| formula | symmetry | method | plasma frequency [eV] |
|---|---|---|---|
| orthorhombic Pd$_5$AgGa$_6$ | Cmmm | ML-DFT-r2SCAN | 6.83 |